Estimates for ideal, clean interfaces

At the ML-r2SCAN+rVV10 level, AlN(0001)A/LiC(101) shows a separation work of 1.31 J/m2.
At the ML-r2SCAN+rVV10 level, R-3m Bi(0001) on Pm-3m YMg(100) shows a separation work of 1.79 J/m2.